Read every value below as a machine-learned estimate of what the stated method would give, not as a calculation or measurement. Some random noise has been added.

The pairing energy for neutral pair from neutral constituents (isolated defects minus complex) obtained with surrogate HSE06 hybrid DFT for a pair made of a niobium interstitial defect and a hydrogen atom occupying a selenium lattice site in 2H-tungsten(IV) selenide is about 2.5 eV.
Note that the surrogate HSE06 hybrid DFT binding energy (positive if they attract) (between neutral defects) for N on O's site next to Ta on Ti's site in rutile TiO2 (P42/mnm) is about 2.1 eV.
For the pairing energy (neutral defects, energy released on pairing) of interstitial Pt next to interstitial Ti in zinc-blende ZnS (F-43m), surrogate HSE06 hybrid DFT yields about 1.8 eV.
If surrogate HSE06 hybrid DFT is used for La at the Zn position complexed with Mn at an interstitial site in ZnO, the resulting binding energy of the complex (energy released on pairing) for neutral pair from neutral constituents is 0.0 eV.
In this work, the binding energy (positive = bound) for neutral defects for the B_i–Na_i center in θ-Al2O3 at the surrogate HSE06 hybrid DFT level is 1.15 eV.
Going by surrogate HSE06 hybrid DFT, the E_bind (energy cost of separating the pair) for neutral defects for Bi on N's site next to Sb on N's site in h-BN (P63/mmc) should be 1.8 eV.
The surrogate HSE06 hybrid DFT prediction for the binding energy (positive if they attract) (between neutral defects) of Cl_O-Cu_i in ZnO is -0.48 eV.
Method: surrogate HSE06 hybrid DFT; property: neutral-state binding energy; structure: the 1NN complex of substitutional Ca on the W site with one Be atom in place of a host W atom in 1L-WSe2; value: 1.1 eV.
Using surrogate HSE06 hybrid DFT, we find that the pairing energy for neutral pair from neutral constituents (energy cost of separating the pair) for the $\mathrm{Cd_{Y}}$–$\mathrm{Ni_{i}}$ pair in cubic Y$_{2}$O$_{3}$ (No. 206) is 4.7 eV.
The surrogate HSE06 hybrid DFT pairing energy (> 0 is attractive) for neutral pair from neutral constituents for a pair made of a substitutional ruthenium impurity at the gallium site and the chromium interstitial in zincblende gallium phosphide (F-43m) is about 1.78 eV.
For As on P's site next to Cl on P's site in zinc-blende GaP (F-43m), the surrogate HSE06 hybrid DFT E$_{b}$ for neutral defects (energy cost of separating the pair) is about 0.7 eV.
Note on S on O's site next to Ta on Ti's site in anatase TiO2 (I41/amd): E_b (energy released on pairing) for neutral defects with surrogate HSE06 hybrid DFT is -0.2 eV.
Q: What is the surrogate HSE06 hybrid DFT association energy (energy released on pairing, with all species neutral) for a pair of adjacent defects in 1L-MoS2 comprising a vacant S site and Cr substituting for Mo? A: 1.52 eV.
Surrogate HSE06 hybrid DFT binding energy for neutral pair from neutral constituents (energy cost of separating the pair) for interstitial Cl next to interstitial Na in 2H-WSe2 (P63/mmc): about 1.3 eV.
Estimated complex binding energy (positive if bound) for neutral pair from neutral constituents for the palladium-oxygen pair (Pd_Ti–O_i) in rutile titania (#136) (surrogate HSE06 hybrid DFT): 0.4 eV.
For the association energy for neutral defects (positive = bound) of a vacancy of O next to Mg on Cu's site in Cu2O (Pn-3m), surrogate HSE06 hybrid DFT yields about 0.8 eV.
